Estimated by a model fitted to DFT

Compound  Method  Work of separation per unit area [J/m²]
WN(0001) (P-6m2)/Ta2C(10-10) (P-3m1) interface  ML-r2SCAN+rVV10  6.8